Machine-learning estimates, not calculations

- TiIr3(110) (Pm-3m) deposited on Bi2O2Se(101) (I4/mmm): ML-predicted r2SCAN+rVV10 (remark: this method failed a lab check: work of separation) ideal work of separation 2.44 J/m²
- Na(100) (Im-3m) deposited on Nb2C(201) (Pnma): ML-predicted r2SCAN+rVV10 ideal work of separation 1.29 J/m²
- Nb5N6(10-10) (P63/mcm) deposited on BAs(110) (F-43m): ML-predicted r2SCAN+rVV10 (remark: this method failed a lab check: work of separation) ideal work of separation 2.37 J/m²
- Ni3B(001) (Pnma) deposited on RbLaS2(10-11) (R-3m): ML-predicted r2SCAN+rVV10 (remark: this method failed a lab check: work of separation) ideal work of separation 1.37 J/m²
- TaAs(103) (I41md) deposited on ZrW2(110) (Fd-3m): ML-predicted r2SCAN+rVV10 ideal work of separation 3.65 J/m²
- MgO(100) (Fm-3m) deposited on NaMgAs(001) (P4/nmm): ML-predicted r2SCAN+rVV10 ideal work of separation 0.43 J/m²
- PtGeSe(010) (Pca21) deposited on PbS(110) (Fm-3m): ML-predicted r2SCAN+rVV10 ideal work of separation 0.5 J/m²
- Ag(111) deposited on LiF(110) (rock salt type): ML-predicted r2SCAN+rVV10 (remark: this method failed a lab check: a work of adhesion's change between two substrates) ideal work of separation 0.47 J/m²